Zr2VO3(AsO4) (P1) by ML-r²SCAN+U -> elastic tensor component C11 202 GPa
GaPdCoSc (F4̄3m) by ML-r²SCAN -> elastic tensor component C11 189 GPa
Ni₃In₁₂TaBa₂ (Cm) by ML-r²SCAN -> elastic tensor component C11 95 GPa
FeNaP (P4/nmm) by ML-r²SCAN+rVV10 -> elastic tensor component C11 122 GPa
PdAg2Zn3 (P4/mmm) by ML-r²SCAN -> elastic tensor component C11 135 GPa
AlCuSm (P6̄2m) by ML-r²SCAN -> elastic tensor component C11 128 GPa
BaMg4O5 (C2/m) by ML-r²SCAN+rVV10 -> elastic tensor component C11 223 GPa
Sr2PtFeAl4 (Amm2) by ML-r²SCAN -> elastic tensor component C11 122 GPa
Hf10H8N14Zn (P-1) by ML-r²SCAN+rVV10 -> elastic tensor component C11 289 GPa
PbKPO₄ (Pnma) by ML-r²SCAN+rVV10 -> elastic tensor component C11 65 GPa
CaMn₃SbRh₂O₁₃ (P3̄1c) by ML-r²SCAN+U -> elastic tensor component C11 279 GPa
CrInMn₂S₆ (C2/m) by ML-r²SCAN+rVV10 -> elastic tensor component C11 108 GPa
BaY₇V₂Ge₁₄Os₁₆ (Pmm2) by ML-r²SCAN -> elastic tensor component C11 288 GPa
Au₆Pd₆CaNa₂ (P2/m) by ML-r²SCAN -> elastic tensor component C11 157 GPa
Ti2MoCoRh2Zn2 (P-4m2) by ML-r²SCAN -> elastic tensor component C11 313 GPa
RuNiMgSc (F4̄3m) by ML-r²SCAN -> elastic tensor component C11 195 GPa
GdNTe (Pnma) by ML-r²SCAN+rVV10 -> elastic tensor component C11 119 GPa
CoMnSrSi₂ (I4̄m2) by ML-r²SCAN -> elastic tensor component C11 168 GPa
Tc₃Ca₉N₂ (P3̄m1) by ML-r²SCAN+rVV10 -> elastic tensor component C11 81 GPa
Pb₂VNaS₄ (Pm) by ML-r²SCAN -> elastic tensor component C11 59 GPa
Y₄Lu₂Li₂N₇ (I4/mmm) by ML-r²SCAN -> elastic tensor component C11 294 GPa
FeMgO₂ (R3̄m) by ML-r²SCAN+U -> elastic tensor component C11 308 GPa
AlZn₂F₈ (P2₁/m) by ML-r²SCAN+rVV10 -> elastic tensor component C11 112 GPa
TlBO₃ (C2/c) by ML-r²SCAN -> elastic tensor component C11 214 GPa
LaAuGe2 (C2/m) by ML-r²SCAN -> elastic tensor component C11 134 GPa
BaLaNi4 (P6/mmm) by ML-r²SCAN -> elastic tensor component C11 128 GPa
Fe₄NiBaO₈ (R3m) by ML-r²SCAN+U and HSE06 -> elastic tensor component C11 261 GPa
Li2SiB3 (R-3m) by ML-r²SCAN -> elastic tensor component C11 290 GPa
CaYAu (P4/nmm) by ML-r²SCAN -> elastic tensor component C11 67 GPa
Ca6Mg2Zn (Fmmm) by ML-r²SCAN -> elastic tensor component C11 41 GPa
Bi₂Mn₄Ti₃Sb₂ (Pmm2) by ML-r²SCAN -> elastic tensor component C11 117 GPa
PdCo₃Zr₈ (Pm) by ML-r²SCAN -> elastic tensor component C11 160 GPa